Surrogate-model predictions.

We ran ML-r2SCAN+rVV10 on C16H16N2O3 [P-1] and found that its estimated gap slope with log volume is 1.00 eV. We ran ML-r2SCAN+U on La2O5Pb [P2_1/c] and found that its estimated gap slope with log volume is -1.50 eV. We ran ML-DFT-r2SCAN on Tl2Mo2O7 [P-1] and found that its estimated gap slope with log volume is 4.89 eV. We ran ML-DFT-r2SCAN on BiLiS3Sr [Cmcm] and found that its estimated gap slope with log volume is -0.34 eV. We ran ML-DFT-r2SCAN on BaCuPrS3 [Pnma] (remark: 4f levels left out) and found that its estimated gap slope with log volume is 0.94 eV. When Cu2HfNb2O9 [R3m] is calculated with ML-DFT-r2SCAN, the estimated gap slope with log volume is 0.48 eV. When C14F12N2O6Zn [C2/c] is calculated with ML-r2SCAN+rVV10, the estimated gap slope with log volume is 0.58 eV. We ran ML-DFT-r2SCAN on Ge2S6Zn3 [C2/c] and found that its estimated gap slope with log volume is -0.32 eV. We ran ML-r2SCAN+rVV10 on C15H6MnN7S [Pmn2_1] and found that its estimated gap slope with log volume is 0.98 eV. When PdIrO4 [P21/c] is calculated with ML-r2SCAN+U, the estimated gap slope with log volume is -0.16 eV. We ran ML-DFT-r2SCAN on BaNNb3O7 [Im-3] and found that its estimated gap slope with log volume is -1.26 eV. When Bi3PS6 [Cmc2_1] is calculated with ML-r2SCAN+rVV10, the estimated gap slope with log volume is 1.65 eV. We ran ML-DFT-r2SCAN on F48MnSn8Sr7 [Fm-3m] and found that its estimated gap slope with log volume is 2.53 eV. When lithium amide [I-4] is calculated with ML-DFT-r2SCAN, the estimated gap slope with log volume is -3.16 eV. When Ba2Mn2Al6SF22 [R3c] is calculated with ML-r2SCAN+U, the estimated gap slope with log volume is -2.41 eV. We ran ML-r2SCAN+U on CoF5K2 [Pnma] and found that its estimated gap slope with log volume is 0.23 eV.